# Neural-network predictions for real and hypothetical materials

ML-r²SCAN gives Pr₂PdZn₁₆ [R3m, #160] an elastic stiffness constant C13 of 53 GPa.